Properties predicted by machine learning (not calculations)

ML-r2SCAN+rVV10 run on Sb14H10N2CdRu4S4 in No. 2 finished: Young modulus = 68 GPa